Formula & Functional & Remark & Result \\
\hline
a-Ga34.1Ti7.5O43.3N15.2 & ML-r2SCAN & a learned potential made the glass & predicted gap with tail states 2.5 eV \\
a-Si-Y-Ti-O (cation ratio Si:Y:Ti = 80:16:4) & ML-r2SCAN & a learned potential made the glass & predicted gap with tail states 3.9 eV \\
a-Te-As-S-Sb (32 at.% As, 19 at.% S and 9 at.% Sb, balance Te) & ML-r2SCAN+D3 & a learned potential made the glass & predicted gap without tail states 1.2 eV \\
a-Al-Sr-Si-O (cation ratio Al:Sr:Si = 76:12:12) & ML-r2SCAN & a learned potential made the glass & predicted gap with tail states 4.2 eV \\
amorphous tantalum aluminum silicon scandium oxide (Ta0.58Al0.2Si0.13Sc0.09O2.145) & ML-HSE06 & a learned potential made the glass & predicted gap with tail states 4.8 eV \\
amorphous Ta36Si30Al24Ti10 oxide & ML-HSE06 & a learned potential made the glass & predicted gap with tail states 4.6 eV \\
amorphous Mg54Al27Sb19 oxide & ML-r2SCAN & a learned potential made the glass & predicted gap with tail states 3.3 eV \\
amorphous Si52Al38La10 oxynitride with 39% N & ML-r2SCAN & a learned potential made the glass & predicted gap with tail states 3.2 eV \\
a-Si-Te-Se-Ga (35 at.% Te, 10 at.% Se and 8 at.% Ga, balance Si) & ML-HSE06 & a learned potential made the glass & predicted gap without tail states 1.8 eV \\
amorphous Si53Sr43La4 oxide & ML-r2SCAN & a learned potential made the glass & predicted gap with tail states 4.3 eV \\
a-Se-Ge (8 at.% Ge, balance Se) & ML-r2SCAN+D3 & a learned potential made the glass & predicted gap without tail states 1.7 eV \\
amorphous As32Ga22Si9Se37 & ML-r2SCAN+D3 & a learned potential made the glass & predicted gap without tail states 1.7 eV \\
a-Se-As-Ge (17 at.% As and 11 at.% Ge, balance Se) & ML-r2SCAN+D3 & a learned potential made the glass & predicted gap without tail states 1.7 eV \\
amorphous scandium silicon yttrium oxide (Sc0.48Si0.29Y0.23O1.645) & ML-HSE06 & a learned potential made the glass & predicted gap with tail states 5.4 eV \\
amorphous Se44Sc41Ti15 oxide & ML-r2SCAN & a learned potential made the glass & predicted gap with tail states 3.1 eV \\
a-Sb-S-Ge (35 at.% S and 16 at.% Ge, balance Sb) & ML-HSE06 & a learned potential made the glass & predicted gap without tail states 1.5 eV \\
amorphous tantalum lanthanum aluminum silicon oxide (Ta0.44La0.27Al0.24Si0.05O1.965) & ML-r2SCAN & a learned potential made the glass & predicted gap with tail states 4.0 eV \\
amorphous silicon strontium tantalum oxide (Si0.5Sr0.4Ta0.1O1.65) & ML-r2SCAN & a learned potential made the glass & predicted gap with tail states 4.2 eV \\
amorphous Si85Sm15 oxide & ML-r2SCAN & a learned potential made the glass & predicted gap with tail states 4.7 eV \\
a-S-Si-Ge (18 at.% Si and 10 at.% Ge, balance S) & ML-r2SCAN+D3 & a learned potential made the glass & predicted gap without tail states 2.7 eV \\
amorphous Si47Y27Sc16Ti10 oxide & ML-HSE06 & a learned potential made the glass & predicted gap with tail states 4.8 eV \\
amorphous As64La36 oxide & ML-HSE06 & a learned potential made the glass & predicted gap with tail states 4.8 eV \\
amorphous Si11Se89 & ML-HSE06 & a learned potential made the glass & predicted gap without tail states 2.4 eV \\
amorphous lanthanum silicon aluminum oxide (La0.59Si0.23Al0.18O1.615) & ML-r2SCAN & a learned potential made the glass & predicted gap with tail states 4.3 eV \\
amorphous S36Te64 & ML-r2SCAN+D3 & a learned potential made the glass & predicted gap without tail states 0.9 eV \\
amorphous S27Si12Ge6Sb24Se31 & ML-r2SCAN+D3 & a learned potential made the glass & predicted gap without tail states 1.7 eV \\
a-Te-Se-As-Si (24 at.% Se, 11 at.% As and 5 at.% Si, balance Te) & ML-HSE06 & a learned potential made the glass & predicted gap without tail states 1.4 eV \\
a-S-Ge-Se-Sb (28 at.% Ge, 15 at.% Se and 13 at.% Sb, balance S) & ML-r2SCAN+D3 & a learned potential made the glass & predicted gap without tail states 1.9 eV \\
a-Se-Ge-S-Si (21 at.% Ge, 15 at.% S and 8 at.% Si, balance Se) & ML-r2SCAN+D3 & a learned potential made the glass & predicted gap without tail states 1.9 eV \\
a-As-S-Se-Si (20 at.% S, 17 at.% Se and 9 at.% Si, balance As) & ML-HSE06 & a learned potential made the glass & predicted gap without tail states 2.1 eV \\
a-Te-As-Ge-Ga (24 at.% As, 19 at.% Ge and 17 at.% Ga, balance Te) & ML-HSE06 & a learned potential made the glass & predicted gap without tail states 1.5 eV \\
amorphous silicon tantalum yttrium strontium oxide (Si0.33Ta0.25Y0.24Sr0.18O1.825) & ML-r2SCAN & a learned potential made the glass & predicted gap with tail states 4.1 eV \\